Surrogate-model predictions (not calculations).

orthorhombic CaTe$_{2}$O$_{5}$ (Pbcn, #60) by ML-HSE06 hybrid DFT => estimated band gap 4.0 eV
melt-quenched amorphous As$_{0.14}$Sb$_{0.04}$Te$_{0.73}$S$_{0.09}$ by ML-HSE06 hybrid DFT (remark: a learned potential made the glass) => estimated gap without tail states 1.2 eV
In7AlAs8 (F-43m), Mn on In's site by ML-DD-RSH-CAM (remark: further charges may be stable) => transition level above valence band (+1/0) 0.0 eV
tetragonal Y-Fe-Mo-W compound Y$_{2}$Fe$_{16}$Mo$_{7}$W (I4/mmm, #139) by ML-r2SCAN meta-GGA => bulk modulus 161 GPa